Surrogate-model predictions

[ML-estimated r2SCAN+rVV10] Ag(100) [Fm-3m]/Sn(100) [I4₁/amd] interface: work of separation = 1.6 J/m²
[ML-estimated r2SCAN+rVV10] BaO(100) [Fm-3m]/LaN(100) [Fm-3m] interface: work of separation = 1.32 J/m²
[ML-estimated r2SCAN+rVV10] CrB₄(101) [Pnnm]/Tb(10-10) [P6₃/mmc] interface: work of separation = 3.79 J/m²
[ML-estimated r2SCAN+rVV10] CaWO₄(112) [I4₁/a]/ScAlO₃(100) [Pnma] interface: work of separation = 1.29 J/m²